Neural-network predictions (not first-principles results):

Compound; Theory; Remark; Result
In0.1875Al0.125Ga0.6875As0.375P0.625/Ge interface, strained to Sn (001); ML-HSE06 with spin–orbit coupling; this method failed a lab check; CBM of Ge relative to In0.1875Al0.125Ga0.6875As0.375P0.625 -0.3 eV
ZnS0.3125Te0.6875/Cd0.125Mg0.875S on InP(001); ML-HSE06 with spin–orbit coupling; this method failed a lab check; CBM of Cd0.125Mg0.875S relative to ZnS0.3125Te0.6875 0.1 eV